{"formula": "Co2AuSi2", "sg": "P-3m1", "xc": "ML-r²SCAN", "universal anisotropy index": 1.07}
{"formula": "Nb2PtC", "sg": "P6_3/mmc", "xc": "ML-r²SCAN", "universal anisotropy index": 0.70}
{"formula": "SrPdTeO6", "sg": "P1", "case": "300 K", "xc": "ML-r²SCAN", "heat capacity weighted anharmonic linewidth percent of frequency": 1.13}
{"formula": "CaLa4Ir", "sg": "P2_1/m", "xc": "ML-r²SCAN", "elastic constant (C66) [GPa]": 14.9}
{"formula": "BaMg3Zn3Cu6", "sg": "Pmma", "xc": "ML-r²SCAN", "log moment slope with log volume": 0.52}
{"formula": "Li2NiW2O8", "sg": "P-1", "xc": "ML-r²SCAN", "hole density of states mass [m_e]": 4.6}
{"formula": "I4/mcm Zr2Ni (110)/P-3m1 zirconium disulfide (0001)", "xc": "ML-r²SCAN+rVV10", "shortest distance across [Å]": 2.44}
{"formula": "Cd2Co3O8", "sg": "P-1", "xc": "ML-r²SCAN+U", "distance to the next conduction band of its spin [eV]": 0.07}